wakefieldite (yttrium orthovanadate), migration of the Y vacancy, ion charge: 3, path: the easiest
functional: ML-HSE06 on a learned potential's paths
migration energy: 2.37 eV

MoTa16Cr15O88 (R3m, rhombohedral), interstitial Ta (Ta_i) diffusion, ion charge: 2, path: the easiest
functional: ML-HSE06 on a learned potential's paths
migration energy: 2.12 eV

In7BiP8 (F-43m), In migration by the interstitial mechanism, charge: 3, path: the easiest
functional: ML-r2SCAN+rVV10 on a learned potential's paths
migration energy: 0.86 eV

Sr5P8 (C2/m, monoclinic), interstitial P (P_i) diffusion, path: the easiest
functional: ML-r2SCAN+rVV10 on a learned potential's paths
migration energy: 0.81 eV

Be8CdSi16Hg7As4P28 (P-1, triclinic), migration of the Si vacancy, ion charge: 2, path: the easiest
functional: ML-HSE06 on a learned potential's paths
migration energy: 1.71 eV

Ta2O5 (C2/m), O migration by the vacancy mechanism, charge: -2, path: the easiest
functional: ML-HSE06 on a learned potential's paths
migration energy: 1.02 eV

Ni2LaB2 (I4/mmm, tetragonal), interstitial B (B_i) diffusion, path: the easiest
functional: ML-r2SCAN on a learned potential's paths
migration energy: 1.18 eV

Nb5Li2C3 (R-3m, rhombohedral), migration of the C vacancy, path: the easiest
functional: ML-r2SCAN on a learned potential's paths
migration energy: 2.64 eV

MgGeO3 (P212121), Mg migration by the vacancy mechanism, charge: 2, path: the easiest
functional: ML-r2SCAN on a learned potential's paths
migration energy: 1.11 eV

defect chalcopyrite zinc indium telluride, interstitial Te (Te_i) diffusion, path: the easiest
functional: ML-HSE06 on a learned potential's paths
migration energy: 0.48 eV

NiAs-type IrTe, migration of the Ir vacancy, path: the easiest
functional: ML-r2SCAN on a learned potential's paths
migration energy: 1.69 eV

Sc2Te2S (R-3m, rhombohedral), migration of the S vacancy, ion charge: -2, path: the easiest
functional: ML-r2SCAN+rVV10 on a learned potential's paths
migration energy: 1.99 eV

CeP5 (P21/m), Ce migration by the vacancy mechanism, charge: 3, path: the easiest
functional: ML-r2SCAN on a learned potential's paths
migration energy: 1.69 eV

Y2W3 (P4/mbm, tetragonal), migration of the W vacancy, path: the easiest
functional: ML-r2SCAN on a learned potential's paths
migration energy: 2.13 eV

ZnCuV (Cmme, orthorhombic), migration of the Cu vacancy, path: the easiest
functional: ML-r2SCAN on a learned potential's paths
migration energy: 0.72 eV

RhLa2Si3 (P6/mmm, hexagonal), migration of the Si vacancy, path: the easiest
functional: ML-r2SCAN on a learned potential's paths
migration energy: 1.43 eV

CdZnSe2 (P-4m2), Cd migration by the vacancy mechanism, charge: 2, path: the easiest
functional: ML-r2SCAN+rVV10 on a learned potential's paths
migration energy: 0.97 eV

zinc gallium selenide (Fd-3m, cubic), interstitial Zn (Zn_i) diffusion, ion charge: 2, path: the easiest
functional: ML-HSE06 on a learned potential's paths
migration energy: 0.55 eV

Hg2Zn3Mg3Te8 (C2/m, monoclinic), interstitial Mg (Mg_i) diffusion, ion charge: 2, path: the easiest
functional: ML-HSE06 on a learned potential's paths
migration energy: 0.68 eV

Mg4CdSe5 (I-4m2, tetragonal), interstitial Se (Se_i) diffusion, path: the easiest
functional: ML-HSE06 on a learned potential's paths
migration energy: 0.42 eV

MoFe4AlMn2Mg2 (Fm-3m, cubic), interstitial Mg (Mg_i) diffusion, path: the easiest
functional: ML-r2SCAN on a learned potential's paths
migration energy: 0.29 eV

Cu2SiO3 (P6_3/m, hexagonal), migration of the O vacancy, ion charge: -2, path: the easiest
functional: ML-r2SCAN on a learned potential's paths
migration energy: 0.78 eV

YPdGa3 (Cmcm), Ga migration by the vacancy mechanism, path: the easiest
functional: ML-r2SCAN on a learned potential's paths
migration energy: 0.49 eV

Cu3BrS4 (Fm-3m, cubic), migration of the Cu vacancy, path: the easiest
functional: ML-r2SCAN on a learned potential's paths
migration energy: 0.73 eV